ScCsGeS4 (#11) was studied in ML-r²SCAN+rVV10, where its distance to the next conduction band equals 0.25 eV.
stronalsite (Na$_2$SrAl$_4$Si$_4$O$_{16}$) was studied in ML-DFT-r2SCAN, where its distance to the next conduction band equals 1.53 eV.
orthorhombic TiSb$_2$S$_6$ (Fdd2, #43) was studied in ML-r²SCAN+rVV10, where its distance to the next conduction band equals 0.04 eV.
monoclinic lead bismuth chromium oxide PbBiCrO$_5$ (C2/m, #12) was studied in ML-DFT-r2SCAN, where its distance to the next conduction band equals 0.94 eV.
Within ML-DFT-r2SCAN, orthorhombic CoSbP (Pbca, #61) is found to have a distance to the next conduction band of 0.00 eV.
SrH2At2 (C2/m) was studied in ML-r²SCAN+rVV10, where its distance to the next conduction band equals 0.54 eV.
orthorhombic ordered Cs$_{0.2}$Na$_{0.8}$Cl (Immm, #71) was studied in ML-r²SCAN+rVV10, where its distance to the next conduction band equals 1.10 eV.
Within ML-r²SCAN+rVV10, rhombohedral rubidium yttrium indium chloride RbYIn$_2$Cl$_6$ (R3, #146) is found to have a distance to the next conduction band of 0.17 eV.
Ba5Zn2Ge3S13 (C2/c) was studied in ML-r²SCAN+rVV10, where its distance to the next conduction band equals 0.04 eV.
triclinic Ge$_{19}$H$_{15}$OP (P$\bar{1}$, #2) was studied in ML-r²SCAN+rVV10, where its distance to the next conduction band equals 0.10 eV.
Within ML-r²SCAN+U+rVV10, triclinic VNBr$_4$ (P$\bar{1}$, #2) is found to have a distance to the next conduction band of 0.14 eV.
Within ML-r²SCAN+rVV10, rhombohedral ordered Li$_{0.625}$Rb$_{0.375}$Cl (R$\bar{3}$m, #166) is found to have a distance to the next conduction band of 0.84 eV.
orthorhombic ordered Mg$_{0.75}$Zn$_{0.25}$Se (Pmn2$_1$, #31) was studied in ML-r²SCAN+rVV10, where its distance to the next conduction band equals 0.86 eV.
Within ML-DFT-r2SCAN, monoclinic yttrium tungsten oxide Y$_2$W$_3$O$_{12}$ (P2$_1$/c, #14) is found to have a distance to the next conduction band of 0.02 eV.
Within ML-DFT-r2SCAN, monoclinic KY(NH$_2$)$_4$ (C2/c, #15) is found to have a distance to the next conduction band of 1.40 eV.
Mg2Sn2As3P (C2) was studied in ML-DFT-r2SCAN, where its distance to the next conduction band equals 0.62 eV.
monoclinic C$_3$H$_8$O$_6$As$_2$Zn (P2$_1$/c, #14) was studied in ML-r²SCAN+rVV10, where its distance to the next conduction band equals 0.03 eV.
Within ML-r²SCAN+rVV10, triclinic PdS$_6$I$_2$ (P$\bar{1}$, #2) is found to have a distance to the next conduction band of 0.52 eV.
Within ML-r²SCAN+rVV10, monoclinic intermetallic Sr$_3$Al$_2$Bi$_4$ (C2/c, #15) is found to have a distance to the next conduction band of 0.12 eV.
orthorhombic LiGe$_3$N$_4$ (Aea2, #41) was studied in ML-r²SCAN+rVV10, where its distance to the next conduction band equals 0.67 eV.
monoclinic C$_{11}$H$_{12}$O$_7$Se (P2$_1$/m, #11) was studied in ML-r²SCAN+rVV10, where its distance to the next conduction band equals 0.03 eV.
monoclinic As$_2$OTe$_2$ (C2/m, #12) was studied in ML-r²SCAN+rVV10, where its distance to the next conduction band equals 0.47 eV.
Within ML-DFT-r2SCAN, orthorhombic cesium protactinium iridium oxide CsPaIrO$_6$ (Imma, #74) is found to have a distance to the next conduction band of 0.14 eV.
Within ML-DFT-r2SCAN, tetragonal BaSb$_2$Ta$_2$O$_9$ (I4/mmm, #139) is found to have a distance to the next conduction band of 0.22 eV.
Within ML-r²SCAN+rVV10, orthorhombic O$_{14}$Hf$_{12}$N$_6$Se$_2$ (I2$_1$2$_1$2$_1$, #24) is found to have a distance to the next conduction band of 1.16 eV.
Within ML-r²SCAN+rVV10, monoclinic Sr$_2$OCl$_3$ (C2/m, #12) is found to have a distance to the next conduction band of 1.06 eV.
triclinic YGa$_9$GeF$_{29}$ (P$\bar{1}$, #2) was studied in ML-DFT-r2SCAN, where its distance to the next conduction band equals 0.68 eV.
Within ML-DFT-r2SCAN, orthorhombic platinum sulfide Pt$_2$S$_5$ (Pbcn, #60) is found to have a distance to the next conduction band of 0.03 eV.
orthorhombic TaSbO$_4$ (Cmc2$_1$, #36) was studied in ML-DFT-r2SCAN, where its distance to the next conduction band equals 0.12 eV.
Within ML-r²SCAN+rVV10, RbSrNbSe4 (P21/m) is found to have a distance to the next conduction band of 0.12 eV.
Within ML-r²SCAN+rVV10, orthorhombic C$_2$H$_3$NOS (Pnma, #62) is found to have a distance to the next conduction band of 0.00 eV.
Rb3Ta3Zn2N18 (P21) was studied in ML-DFT-r2SCAN, where its distance to the next conduction band equals 0.01 eV.